WSn(BO3)2 in P-1 | ML-r2SCAN+U | mdh*: 4.7 mₑ
potassium niobium telluride (KNbTe4) in C2/c | ML-r2SCAN+rVV10 | mdh*: 1.94 mₑ
lithium strontium bismuth telluride (LiSr4BiTe3) in P4/nmm | ML-DFT (r2SCAN) | mdh*: 0.92 mₑ
C10H8CaO11Mg in P2/c | ML-r2SCAN+rVV10 | mdh*: 7.0 mₑ
Lu15ScO24 in C2 | ML-DFT (r2SCAN) | mdh*: 6.2 mₑ
Ca2AuSbSe4 in Pnma | ML-r2SCAN+rVV10 | mdh*: 1.24 mₑ
C13H15NO2 in P-1 | ML-r2SCAN+rVV10 | mdh*: 8.7 mₑ
copper barium fluoride (CuBaF5) in P2 | ML-DFT (r2SCAN) | mdh*: 17.7 mₑ
barium silver zirconium fluoride (BaAgZrF7) in Pnma | ML-DFT (r2SCAN) | mdh*: 23.1 mₑ
SrGaO2Cl in C2/m | ML-DFT (r2SCAN) | mdh*: 9.5 mₑ
CaSr2TcCl6 in P-3m1 | ML-DFT (r2SCAN) | mdh*: 8.2 mₑ
GeVO4 in C2/m | ML-r2SCAN+U | mdh*: 8.0 mₑ
C6H10N2Na2O10S2Zn in P2_1/c | ML-r2SCAN+rVV10 | mdh*: 9.3 mₑ
Ga6CaTe10 in C2 | ML-r2SCAN+rVV10 | mdh*: 1.38 mₑ
Na2PuSe2Te in C2/m | ML-DFT (r2SCAN) | mdh*: 2.37 mₑ
SrCaTa2O7 in P4/nnc | ML-DFT (r2SCAN) | mdh*: 5.5 mₑ